Predictions of a model fitted to DFT for real and hypothetical materials:

single-layer SnS/TaC (100) interface | ML-r²SCAN+rVV10 with HSE06 band edges (remark: this method failed a lab check) | electron barrier: 0.54 eV
monoclinic LuOF [C2], Ce(Lu), in the growth regime where the defect forms most readily | ML-r²SCAN with HSE06 band edges (remark: further charges may be stable) | formation energy with Fermi level in mid gap: 0.26 eV
P-3m1 SiTe₂ (0001) contact to Pa-3 MgSe₂ (100) | ML-r²SCAN+rVV10 with HSE06 band edges (remark: this method failed a lab check) | electron barrier: 1.71 eV
monolayer SnS2 on Ag(111) | ML-r²SCAN+rVV10 with HSE06 band edges (remark: this method failed a lab check) | electron barrier: 0.14 eV
amorphous La48As31In21 oxide | ML-DFT-r2SCAN (remark: a learned potential made the glass) | formation energy: -2.82 eV/atom
a-La-Si-O-N (cation ratio La:Si = 59:41, N/(N+O) = 0.28) | ML-DFT-r2SCAN (remark: a learned potential made the glass) | estimated gap with tail states: 3.13 eV
a-In-O-N (N/(N+O) = 0.66) | ML-r²SCAN with HSE06's shift (remark: a learned potential made the glass; this method failed a lab check) | estimated Tauc gap: 1.36 eV
orthorhombic Cs₂SrBr₄ (cesium strontium bromide) [Pmn2₁] | ML-DFT-HSE06 | estimated band gap: 5.51 eV